Estimated by a model fitted to DFT

HfO2 (Pca21), As on O's site next to a vacancy of Hf | ML-HSE06 | binding energy (positive if they attract) (As_O(+1) + v_Hf(-4) → As_O–v_Hf(-3)) 2.78 eV
4H-SiC, Mo on Si's site next to interstitial Fe | ML-estimated HSE06 (remark: shallow levels aren't counted) | ε(+1/0) − E_V 1.88 eV
silicon, Si vacancy and Fe at an interstitial site on neighbouring sites | surrogate HSE06 | binding energy (positive if they attract) (Fermi level at mid-gap) 1.96 eV
ZrO2, In(i)(+3), tetragonal | ML-predicted r2SCAN | activation energy for migration 2.22 eV